Estimates, from a fitted model

compound | ML-estimated volume modulus [GPa]
RbFeAs<sub>2.55</sub>P<sub>0.45</sub>H<sub>5</sub>O<sub>12</sub> = 42.5
NaAs(SiO<sub>3</sub>)<sub>2</sub> = 51
Os<sub>2</sub>N = 387
ScSe13 = 17.3
Tl<sub>0.99</sub>Sn<sub>0.01</sub> = 31.9
LiAgS (Cmc21) = 51
Be0.95Mg0.05Se = 85
Ca(P<sub>2</sub>Rh<sub>3</sub>)<sub>2</sub> (P-6m2) = 198
AlCrFeNi = 166
Rb4Os0.08Ir0.92O4 = 32.6
La2Cu (P63/mmc) = 34.3
Sr(GaGe)2 = 59
TiCuO3 = 90
Sr2KN = 16.5
As<sub>4</sub>H<sub>4</sub>NClO<sub>6</sub> = 25.0
NH4P4O6Br = 18.3